Estimates, from a fitted model

# ML-estimated thermal conductivity [W/(m K)]; ML-estimated melting temperature [K]; ML-estimated shear modulus [GPa]; ML-estimated tensile modulus [gigapascals]
CdSnN2 (cadmium tin nitride) = 29.4, 1500, 55, 140
Ba0.2Sr0.8GeO3 = 2.07, 1600, 47, 120
C3(GdO3)4 = 2.67, 1700, 51, 130
Ba3Ir2O7 = 2.26, 1700, 43, 120
AgSbTe1.97S0.03 = 9.7, 800, 19, 51
TlTmO2 = 1.88, 1700, 40, 100
Al3Zr3Zn22Ir4Cu6 = 13.8, 1300, 58, 150
Ba3Hf2S7 = 0.96, 1800, 34, 80
GaH3N2 = 10.0, 770, 25, 63
K9BiTe6 = 0.65, 1000, 7.8, 20
Cd0.5Hg0.5Te = 1.27, 1100, 14, 38
Pna21 KS8Sb3As2 = 0.75, 760, 12, 30
NdIO = 2.86, 1700, 23, 56
K7Se3Br19 = 0.59, 810, 7.5, 19
Al0.4Zr0.63Se2 = 2.57, 1400, 20, 49
CuAs3 = 4.58, 850, 33, 90
MgSrS2O8 = 2.46, 1200, 36, 90
Zr0.99Sc0.01O1.9901 = 6.9, 2800, 90, 250
Al0.36Ga0.64P = 29.0, 1800, 52, 130
MoO3Sm = 4.44, 2200, 73, 180
K2Si8O17 = 2.84, 1500, 51, 130
TbNiS = 11.6, 1700, 51, 130
Hf3Sb4Pd3 = 2.33, 1700, 52, 140
Lu0.8Nd1.2O3 = 2.43, 2400, 70, 180